Machine-learning estimates, not calculations

Crystal; Functional; Remark; Result
YB₆(110)/RuAl(110) interface; estimated r²SCAN+rVV10; -; interface separation energy 3.88 J/m2
BaCu₂O₂(001)/NdOBr(001) interface; estimated r²SCAN+rVV10; -; interface separation energy 0.48 J/m2
Cu(110)/WC(112̄0) interface; estimated r²SCAN+rVV10; -; interface separation energy 3.44 J/m2
Cu(100)/BiTaO₄(110) interface; estimated r²SCAN+rVV10; this method failed a lab check: work of separation; interface separation energy 1.41 J/m2
LuIr₂(100)/AlP(110) interface; estimated r²SCAN+rVV10; this method failed a lab check: work of separation; interface separation energy 2.54 J/m2
Pt(111)/SrCaSi(100) interface; estimated r²SCAN+rVV10; this method failed a lab check: work of separation; interface separation energy 2.35 J/m2
Pb(111)/rutile-structured GeO₂(101) interface; estimated r²SCAN+rVV10; this method failed a lab check: a work of adhesion's change between two substrates; work of interfacial separation per unit area 0.68 J/m2
Rh(100)/Zr₅Si₃(0001) interface; estimated r²SCAN+rVV10; -; interface separation energy 5.1 J/m2
HfSi₂(001)/KrF₂(112) interface; estimated r²SCAN+rVV10; this method failed a lab check: work of separation; interface separation energy 3.72 J/m2
P-6m2 NbN(10-10) on P4/nmm SnO(001); estimated r²SCAN+rVV10; this method failed a lab check: work of separation; interface separation energy 0.37 J/m2
Cmcm ZrSi2(001) on Fm-3m LaN(100); estimated r²SCAN+rVV10; this method failed a lab check: work of separation; interface separation energy 1.61 J/m2
Zn(0001)/B₆O(0001) interface; estimated r²SCAN+rVV10; this method failed a lab check: work of separation; interface separation energy 2.18 J/m2
P63/mmc La(0001) on Cmce Ga(001); estimated r²SCAN+rVV10; -; interface separation energy 2.5 J/m2
Na(100)/AlP(110) interface; estimated r²SCAN+rVV10; this method failed a lab check: work of separation; interface separation energy 0.75 J/m2
P41212 SiO2(100) on Pbcm TlF(100); estimated r²SCAN+rVV10; -; interface separation energy 0.84 J/m2
Zn(0001)/NbN(001) interface; estimated r²SCAN+rVV10; this method has passed no lab check, and failed one on pairs that react; work of interfacial separation per unit area 1.28 J/m2
Au(110)/NaCl(100) interface; estimated r²SCAN+rVV10; this method failed a lab check: work of separation; interface separation energy 0.46 J/m2
P-6m2 WN(10-10) on Fm-3m CaSe(100); estimated r²SCAN+rVV10; this method failed a lab check: work of separation; interface separation energy 0.62 J/m2
YbIn(111)/LaGaO₃(110) interface; estimated r²SCAN+rVV10; this method failed a lab check: work of separation; interface separation energy 1.69 J/m2
Au(100)/B₆P(101̄1) interface; estimated r²SCAN+rVV10; this method failed a lab check: work of separation; interface separation energy 2.72 J/m2
Pm-3m Pd3Sn(111) on P63/mmc Ti3AlC2(0001); estimated r²SCAN+rVV10; -; interface separation energy 4.22 J/m2
TaO₂(100)/Mo₅Si₃(110) interface; estimated r²SCAN+rVV10; -; interface separation energy 2.21 J/m2
Cu(110)/Sn(100) interface; estimated r²SCAN+rVV10; -; interface separation energy 2.25 J/m2
TiH₂(101)/VRh₃(100) interface; estimated r²SCAN+rVV10; -; interface separation energy 3.96 J/m2
KAuO₂(010)/MgO(100) interface; estimated r²SCAN+rVV10; -; interface separation energy 0.22 J/m2
CuGaSe₂(101)/BeSiN₂(010) interface; estimated r²SCAN+rVV10; -; interface separation energy 1.09 J/m2
Pd(110)/RbDyO₂(101̄4) interface; estimated r²SCAN+rVV10; this method failed a lab check: work of separation; interface separation energy 1.42 J/m2
Pd(111)/cubic ZnS(110) interface; estimated r²SCAN+rVV10; this method failed a lab check: work of separation; interface separation energy 1.5 J/m2
ScAuSn(110)/CdZnTe₂(100) [zincblende (110)] interface; estimated r²SCAN+rVV10; -; interface separation energy 1.53 J/m2
IrGe(001)/Al(110) interface; estimated r²SCAN+rVV10; -; interface separation energy 2.68 J/m2
R-3m Bi2Te2S(0001) on F-43m ZnTe(111)B; estimated r²SCAN+rVV10; -; interface separation energy 0.28 J/m2
Pnma Cr3C(011) on P63/mmc Zr(10-10); estimated r²SCAN+rVV10; -; interface separation energy 4.49 J/m2